Estimates for ideal, clean interfaces

crystal; theory; remark; ideal work of separation [J m⁻²]
HfSe3(001) on ZnGa2Se4(100); surrogate r2SCAN+rVV10; -; 0.19
Cmcm ZrSi2(001) on I41md TaP(001); surrogate r2SCAN+rVV10; -; 3.99
MoSi2(001) on Cu2ZnSiS4(110); surrogate r2SCAN+rVV10; this method failed a lab check: work of separation; 1.09
CuZn(110) on YSi(010) (CrB structure); surrogate r2SCAN+rVV10; this method has passed no lab check, and failed one on pairs that react; 2.18